Machine-learning estimates, not calculations

| compound | space group | case | theory | result |
|---|---|---|---|---|
| ZnTe | - | interstitial Fe atoms [+3], zinc-blende | ML-estimated r2SCAN | migration barrier 0.75 eV |
| InP | - | I substituting P and migrating via a P vacancy, q = +3, zinc-blende | surrogate HSE06 | migration energy 2.5 eV |
| α-Al2O3 | - | Al-site Cd with an adjacent Al vacancy with charge -4 | ML-estimated r2SCAN | migration barrier 2.49 eV |
| bixbyite Y2O3 | - | Ar on interstitial sites in charge state 0 | surrogate r2SCAN | migration barrier 1.26 eV |
| SiO2 | P3221 | interstitial Cu atoms in charge state -1, α-quartz | ML-predicted r2SCAN | energy barrier for diffusion (excluding formation) 0.26 eV |
| rhombohedral YOF | - | N in interstitial configuration in charge state +1 | ML-r2SCAN | migration energy 1.45 eV |
| SiC | - | N atom at an interstitial site carrying total charge +1, 4H | estimated r2SCAN | migration barrier 2.52 eV |
| TiO2 | I41/amd | interstitial Cr with charge +2, anatase | ML-HSE06 | energy barrier for diffusion (excluding formation) 1.12 eV |
| β-Ga2O3 | C2/m | interstitial vanadium diffusion, charge state +5 | surrogate HSE06 hybrid DFT | migration barrier 1.15 eV |
| C | Fd-3m | Ru migration by the vacancy mechanism, diamond-cubic, on C's site, paired with a vacancy of C, charge 0 | estimated r2SCAN | rate-limiting migration barrier 8.2 eV |
| SnO2 | P42/mnm | interstitial Mo with charge +6, rutile | ML-r2SCAN | migration barrier 1.29 eV |
| Si3N4 | P63/m | C(N) diffusing via V(N) with charge 0, β-phase | estimated r2SCAN | migration energy 5.04 eV |
| litharge-type SnO | - | Fe_int carrying total charge 0 | ML-r2SCAN | migration barrier 0.7 eV |
| GeO2 | P42/mnm | migration of interstitial H, rutile, charge -1 | estimated r2SCAN | migration barrier 0.8 eV |
| monoclinic HfO2 | - | 0 state of interstitial Ru atoms | surrogate r2SCAN | migration barrier 2.59 eV |
| Sc2O3 | Ia-3 | interstitial beryllium diffusion, bixbyite, charge +2 | ML-predicted r2SCAN | diffusion barrier 1.87 eV |
| Si | Fd-3m | +2 state of interstitially diffusing Pt, diamond-cubic | ML-HSE06 | migration energy 0.83 eV |
| Cu2O | Pn-3m | Fe_i^0, cuprite | ML-predicted r2SCAN | migration barrier 0.49 eV |
| zinc-blende CdTe | - | S interstitial [+2] | estimated HSE06 | hopping barrier for long-range diffusion 0.83 eV |
| AlAs | F-43m | C migration by the interstitial mechanism, zinc-blende, charge +2 | ML-HSE06 | long-range migration barrier 1.01 eV |
| Ti | - | Sr_Ti + V_Ti complex, hcp | ML-r2SCAN | long-range migration barrier 1.09 eV |
| orthorhombic YF3 | - | +3 state of mobile interstitial Bi | ML-predicted r2SCAN | activation energy for migration 1.74 eV |
| bulk 2H-WS2 | - | interstitial Cl atoms, q = +1 | surrogate HSE06 | activation energy for migration 1.29 eV |
| GaSb | F-43m | interstitial Ar diffusion, zinc-blende, charge 0 | ML-estimated HSE06 | migration enthalpy 0.92 eV |